# Approximate values from a learned model for materials that may not exist

With ML-r²SCAN, we obtain for Y2SbAs2PRh4 (Amm2) a Drude plasma energy ħΩ_p of 3.28 eV.